Surrogate-model predictions

Mo(110) deposited on Mg-terminated MgB2(0001) was studied in ML-predicted r2SCAN+rVV10 (remark: this method has passed no lab check, and failed one on pairs that react), where its ideal work of separation (W_sep) equals 3.1 J m⁻². Within ML-predicted r2SCAN+rVV10, Pbam Ru5Si3(100) on Fm-3m RbF(100) (remark: this method failed a lab check: work of separation) is found to have a separation work of 0.6 J m⁻². tetragonal TiAl3(112)/tetragonal HfO2(100) was studied in ML-predicted r2SCAN+rVV10 (remark: this method failed a lab check: work of separation), where its separation work equals 1.4 J m⁻². Within ML-predicted r2SCAN+rVV10, delafossite PtCoO2(0001)/P-AuBr(001) (remark: this method failed a lab check: work of separation) is found to have a separation work of 1.2 J m⁻². Within ML-predicted r2SCAN+rVV10, bcc W(100)/cubic ScN(100) (remark: this method failed a lab check: work of separation) is found to have a separation work of 5.1 J m⁻². orthorhombic YGe(010)/C49 ZrSi2(010) was studied in ML-predicted r2SCAN+rVV10, where its separation work equals 2.6 J m⁻². cubic ZrRh3(100)/cubic LiZn(100) was studied in ML-predicted r2SCAN+rVV10, where its separation work equals 3.3 J m⁻². hexagonal Ti(0001)/trigonal HfTe2(0001) was studied in ML-predicted r2SCAN+rVV10, where its separation work equals 1.7 J m⁻². Within ML-predicted r2SCAN+rVV10, Ti(0001) deposited on KBr(110) (remark: this method failed a lab check: a work of adhesion's change between two substrates) is found to have an ideal work of separation (W_sep) of 0.7 J m⁻². Within ML-predicted r2SCAN+rVV10, β′-TaRu(110)/rutile IrO2(101) is found to have a separation work of 5.1 J m⁻². columbite CaNb2O6(010)/orthorhombic Ca2Ga2O5(010) was studied in ML-predicted r2SCAN+rVV10, where its separation work equals 1.9 J m⁻². Within ML-predicted r2SCAN+rVV10, hexagonal Tc(10-11)/tetragonal Ba2PbO4(001) (remark: this method failed a lab check: work of separation) is found to have a separation work of 2.5 J m⁻². C15 ScNi2(110)/trigonal GeO2(10-11) was studied in ML-predicted r2SCAN+rVV10 (remark: this method failed a lab check: work of separation), where its separation work equals 3.2 J m⁻². tetragonal CuAl2(101)/cubic SrTl(110) was studied in ML-predicted r2SCAN+rVV10, where its separation work equals 1.7 J m⁻². orthorhombic Ag2SeO4(011)/cubic ZnAl2O4(110) was studied in ML-predicted r2SCAN+rVV10, where its separation work equals 1.3 J m⁻². Within ML-predicted r2SCAN+rVV10, hexagonal MgB2(10-10)/bcc Ta(110) is found to have a separation work of 5.7 J m⁻². Within ML-predicted r2SCAN+rVV10, bcc Na(110)/orthorhombic TlF(100) (remark: this method failed a lab check: work of separation) is found to have a separation work of 0.3 J m⁻². Within ML-predicted r2SCAN+rVV10, columbite MgNb2O6(100)/orthorhombic BaSiN2(010) is found to have a separation work of 1.3 J m⁻². cubic Ca(110)/bcc W(111) was studied in ML-predicted r2SCAN+rVV10, where its separation work equals 2.4 J m⁻². tetragonal MgSiAs2(100)/tetragonal ZnGeAs2(100) was studied in ML-predicted r2SCAN+rVV10, where its separation work equals 2.1 J m⁻². tetragonal CoPt(001)/trigonal Ti3O(10-10) was studied in ML-predicted r2SCAN+rVV10, where its separation work equals 4.6 J m⁻². Pt(111) deposited on NiSi2(110) was studied in ML-predicted r2SCAN+rVV10 (remark: this method has passed no lab check, and failed one on pairs that react), where its ideal work of separation (W_sep) equals 4.2 J m⁻². orthorhombic Ba2ZnBi2(011)/InSe(0001) [P63/mmc] was studied in ML-predicted r2SCAN+rVV10, where its separation work equals 0.4 J m⁻². I41md NbAs(101) on Fm-3m Rb2Te(111) was studied in ML-predicted r2SCAN+rVV10 (remark: this method failed a lab check: work of separation), where its separation work equals 0.3 J m⁻².